Estimates, from a fitted model

Columns: ML-estimated total thermal conductivity [W/(cm K)]; ML-estimated Debye temperature [kelvins]
Mn$_{0.8}$Ir$_{0.2}$O$_2$ [Pnma, orthorhombic] | 0.099, 567
K$_{0.243}$Cu$_{0.68}$InAg$_{0.057}$Te$_2$ | 0.0104, 169
ScHP2S3O8 | 0.0276, 313
Ca$_3$La$_6$InAg$_3$S$_{15}$ | 0.0098, 271
F3RbSr [Pm-3m] | 0.0233, 296
Ca$_5$MgFe$_6$Sb$_2$P$_6$ | 0.0260, 349
NaLaTe$_2$ | 0.0158, 179
ZrC0.7365N0.2455 | 0.359, 688
ScBr$_3$ | 0.0170, 165
TbMn$_4$Sb$_{12}$ | 0.0250, 257
NiAs$_3$ | 0.162, 328
Nd3Al5O12 | 0.083, 631
CaMg$_2$P$_2$ | 0.067, 470
AgAl$_2$S$_5$Sc | 0.0143, 312
BaKPrSe3 | 0.0151, 202
K$_{13}$Ag$_2$P$_5$ | 0.0103, 208
cubic Ni3ErS4 [Pm-3n] | 0.071, 337
Ge0.2Si0.8O2 | 0.0409, 522
Na$_2$MgPbO$_4$ | 0.0377, 431
Gd3Fe5S12 | 0.0237, 294
HfOsP$_{0.9}$As$_{0.1}$ | 0.069, 304
CsNa$_5$Ag$_3$Sb$_3$Te$_9$ | 0.00306, 142
ZnSnP$_{1.2}$As$_{0.8}$ [I$\bar{4}$2d, tetragonal] | 0.0364, 321
K2Nd2In2Br4O5 | 0.0169, 230